A fitted model's guesses for materials that may not exist.

## orthorhombic HfPt (110) surface (Pnma, #62)
ML-DFT-LDA results
surface energy per unit area: 2.13 J/m²